# Estimates from a network trained on simulations for real and hypothetical materials (not simulated directly)

ML-r2SCAN gives SiZn on a-Al2O3 (remark: a learned potential made the glass; this method failed a lab check) an effective work function of 3.98 eV.
ML-r2SCAN predicts that crystalline CuN on a-HfO2 (remark: a learned potential made the glass; this method failed a lab check) has an effective work function of 4.38 eV.
ML-r2SCAN gives crystalline RuTa on a-Al2O3, interfacial oxygen 7 nm⁻² (remark: a learned potential made the glass; this method failed a lab check) an effective work function of 4.71 eV.
ML-r2SCAN predicts that Ag3In on a-ZrO2 (remark: a learned potential made the glass; this method failed a lab check) has an effective work function of 4.03 eV.